At the ML model of a dielectric-dependent hybrid+SOC level, PbSnO3/KNbO3 on CaSnO3(001) (remark: this method failed a lab check) shows a CBO (KNbO$_{3}$ relative to PbSnO$_{3}$) of -0.71 eV.

At the ML-HSE06 hybrid DFT level, Sb$_\text{Sn}$ in kesterite Ag$_{2}$ZnSnTe$_{4}$ (remark: further charges may be stable) shows a (+/0) CTL above the VBM of 0.47 eV.